VTe2/1L BiOI was studied in ML-r2SCAN+rVV10 with HSE06 band edges (remark: this method failed a lab check), where its n-type Schottky barrier equals 0.05 eV. a (110)-oriented AgBiO4 surface (C2/c) (from the bulk band edges) was studied in ML-HSE06, where its VBM depth below vacuum equals 7.52 eV. Within ML-r²SCAN, Ni3Ag2Sn5S5 (Pm) is found to have an estimated VBM–CBM gap of 0.00 eV. Within an ML model of a learned potential, amorphous S85Sr15 oxynitride with 30% N is found to have a ρ of 3.33 g/cm3.